# ML estimates for materials that may not exist

Task: estimate the ML-r²SCAN result for the O1 Ra2 Te1 (001) surface (P4/nmm).
Answer: ionization energy 3.91 eV